Surrogate-model predictions

estimated HSE06 hybrid DFT run on monoclinic HfO2 (P21/c), Be on Hf's site next to interstitial C (remark: shallow levels aren't counted) finished: transition level above valence band (-1/-2) = 4.03 eV